Properties predicted by machine learning for real and hypothetical materials (not calculations).

1. Zr5SnIn4 (P4/mmm, #123): ML-r2SCAN Young's modulus 139 GPa